Within ML-r2SCAN+rVV10, Cs8Rb3Tb3HfCl24 [P1] (remark: 4f levels left out) is found to have a predicted smallest same-k valence-to-conduction gap with SOC of 4.41 eV.